Learned estimates of DFT results for known or invented materials.

compound	symmetry	case	theory	remark	result
rhombohedral AgZn2S4 (0001)	R32, #155	-	ML-r²SCAN+rVV10	-	work function 5.8 eV
cubic Pd3Sn2S2	I2_13, #199	-	ML-r2SCAN	-	bulk modulus 78 GPa
Ga0.125In0.875As/Hg0.125Zn0.6875Cd0.1875Se heterojunction, coherently strained to (001)-oriented In0.75Al0.25As	-	-	ML-HSE06 + spin-orbit coupling	this method failed a lab check	hole barrier from the first layer into the second 0.6 eV
monoclinic aluminum tantalate	C2/m, #12	silicon substitutional on aluminum	ML-r²SCAN with HSE06 band edges	further charges may be stable	transition level above valence band (+1/0) 5.1 eV
triclinic Al2HfO5	P-1, #2	hydrogen interstitial	an ML model of the study of a defect (r²SCAN, against HSE06's band edges, with one trapped carrier's self-interaction removed)	further charges may be stable	defect's formation energy in mid-gap, under the growth that favours it 1.3 eV
Mo (110) on C49-structured TiSi2 (010)	-	-	ML-r²SCAN+rVV10	this method failed a lab check	work of separation 4.3 J/m²
hexagonal molybdenum sulfide selenide	P6_3mc, #186	fluorine substitutional on sulfur, growth conditions most conducive to defect formation	ML-r²SCAN+rVV10 with HSE06 band edges	further charges may be stable	formation energy with Fermi level in mid gap 1.5 eV
rhombohedral Fr2LuInBr6	R3, #146	-	ML-r²SCAN+rVV10	-	hole mass 1.1 m_e
Cmcm Zr3AlN(001) on R-3m GeSb2Te4(0001)	-	-	ML-r²SCAN+rVV10	this method failed a lab check	work of separation 1.8 J/m²
a-SiO2/(Li,Mg)Ox/a-HfO2 (Li:Mg = 50:50 in the interlayer)	-	-	ML-r2SCAN	a learned potential made the glass; this method failed a lab check; the HfO2 is largely crystalline	threshold shift -0.66 V
amorphous Al35Si35Ba17Ta13 oxide	-	-	ML-r²SCAN+rVV10	a learned potential made the glass	formation energy -3.2 eV/atom
monoclinic LiVO2(IO3)2	Cc, #9	-	ML-r2SCAN	-	bulk modulus 36 GPa